Estimated by a model fitted to DFT

{"formula": "GaSb (100) on KAuO2 (010)", "xc": "surrogate r²SCAN+rVV10", "W_sep [J/m2]": 0.5}
{"formula": "Im-3m Na(111) on R-3m B13C2(0001)", "xc": "surrogate r²SCAN+rVV10", "W_sep [J/m2]": 2}
{"formula": "CaSe (100) on ThS2 (100)", "xc": "surrogate r²SCAN+rVV10", "W_sep [J/m2]": 0.3}
{"formula": "Im-3m Cs(110) on I4/mmm Hf3Te2(001)", "xc": "surrogate r²SCAN+rVV10", "W_sep [J/m2]": 0.6}
{"formula": "LaBi (100) on Zr (0001)", "xc": "surrogate r²SCAN+rVV10", "W_sep [J/m2]": 1.9}
{"formula": "Ir3Ge7 (100) on Cu2SnTe3 (010)", "xc": "surrogate r²SCAN+rVV10", "W_sep [J/m2]": 1}
{"formula": "P213 PtAl(100) on I4/mmm TiAl3(001)", "xc": "surrogate r²SCAN+rVV10", "W_sep [J/m2]": 3.1}
{"formula": "HfSi (110) on CoPt (001)", "xc": "surrogate r²SCAN+rVV10", "W_sep [J/m2]": 4.6}
{"formula": "Zr (0001) on monoclinic MoO2 (10-1)", "xc": "surrogate r²SCAN+rVV10", "W_sep [J/m2]": 3.8}
{"formula": "In (001) on NbTe4 (110)", "xc": "surrogate r²SCAN+rVV10", "W_sep [J/m2]": 0.7}
{"formula": "Co2Al9 (001) on Cu2CdSnTe4 (001)", "xc": "surrogate r²SCAN+rVV10", "remark": "this method failed a lab check: work of separation", "W_sep [J/m2]": 1.3}
{"formula": "Ir (100) on CuGaTe2 (103)", "xc": "surrogate r²SCAN+rVV10", "remark": "this method failed a lab check: work of separation", "W_sep [J/m2]": 3}
{"formula": "YMg (100) on Cs (100)", "xc": "surrogate r²SCAN+rVV10", "W_sep [J/m2]": 0.5}
{"formula": "TiSe (10-10) on In (001)", "xc": "surrogate r²SCAN+rVV10", "W_sep [J/m2]": 0.9}
{"formula": "Mo (110) on MoN (10-11)", "xc": "surrogate r²SCAN+rVV10", "W_sep [J/m2]": 4.3}
{"formula": "Pm-3m Ca3PN(100) on Fm-3m CaS(100)", "xc": "surrogate r²SCAN+rVV10", "W_sep [J/m2]": 0.8}